Machine-learning estimates, not calculations

With surrogate HSE06, we obtain for a nearest-neighbor pair of interstitial lithium and substitutional niobium on the hafnium sublattice in monoclinic HfO2 (P21/c) a binding energy of the pair in charge state 0 of 0.54 eV.